Surrogate-model predictions

Ta6S (001) on top of Ti5Te4 (100) / ML-predicted r²SCAN+rVV10 / work of separation per unit area 1.84 J m-2
Sc2Te3 (001) on top of Ge (100) / ML-predicted r²SCAN+rVV10 / work of separation per unit area 0.7 J m-2
ZrW2 (110) on top of Ag (111) / ML-predicted r²SCAN+rVV10 / work of separation per unit area 3.01 J m-2
YCu5 (0001) on top of SnTe (111) / ML-predicted r²SCAN+rVV10 (remark: this method failed a lab check: work of separation) / work of separation per unit area 1.72 J m-2
Ni3Si (110) on top of TaGe2 (0001) / ML-predicted r²SCAN+rVV10 / work of separation per unit area 4.25 J m-2
I4/mmm Rb2HgO2(001) on I4/mmm BaO2(001) / ML-predicted r²SCAN+rVV10 / work of separation per unit area 0.24 J m-2
R3m Sb2TeSe2(0001) on I4/mmm Sr4P2O(101) / ML-predicted r²SCAN+rVV10 / work of separation per unit area 0.61 J m-2
Cmcm BaPd(010) on P4/mmm CuAu(101) / ML-predicted r²SCAN+rVV10 / work of separation per unit area 1.69 J m-2
Mo3Ga (100) on top of ferroelectric orthorhombic HfO2 (110) / ML-predicted r²SCAN+rVV10 (remark: this method failed a lab check: work of separation) / work of separation per unit area 2.69 J m-2
monoclinic Al2O3 (100) on top of KAs (001) / ML-predicted r²SCAN+rVV10 / work of separation per unit area 0.37 J m-2
ThNi2 (0001) on top of cubic ZrO2 (110) / ML-predicted r²SCAN+rVV10 (remark: this method failed a lab check: work of separation) / work of separation per unit area 1.95 J m-2
CoPt (101) on top of LiBr (110) / ML-predicted r²SCAN+rVV10 (remark: this method failed a lab check: work of separation) / work of separation per unit area 0.66 J m-2
BaSnO3 (110) on top of Bi2OS2 (001) / ML-predicted r²SCAN+rVV10 / work of separation per unit area 0.69 J m-2
Fd-3m TiW(110) [bcc (110)] on F-43m GaAs(110) / ML-predicted r²SCAN+rVV10 (remark: this method failed a lab check: work of separation) / work of separation per unit area 2.67 J m-2
AlGaAs2 (100) [zincblende (110)] on top of SrSnO3 (010) / ML-predicted r²SCAN+rVV10 / work of separation per unit area 1.87 J m-2
LaRu2 (100) on top of FePt (100) / ML-predicted r²SCAN+rVV10 / work of separation per unit area 3.86 J m-2